Estimates for ideal, clean interfaces

{"formula": "tetragonal Ti5Si4 (101) covered by cubic ZrC (100)", "xc": "ML-predicted r2SCAN+rVV10", "work per unit area to separate the interface into two free surfaces [J/m²]": 2.56}